Estimates for ideal, clean interfaces

crystal, method, remark, work of separation W_sep [J/m²]
hexagonal LiPd(0001) deposited on anti-Ruddlesden-Popper Na4OI2(001), surrogate r²SCAN+rVV10, this method failed a lab check: work of separation, 0.47
hexagonal Pt2Si3(0001) deposited on cubic ZnSe(111)B, surrogate r²SCAN+rVV10, this method failed a lab check: work of separation, 1.57
P-Ti3AlC(100) deposited on L12 Ni3Si(110), surrogate r²SCAN+rVV10, -, 4.61
P63/mmc Er(0001) on Fm-3m HoTe(100), surrogate r²SCAN+rVV10, -, 1.83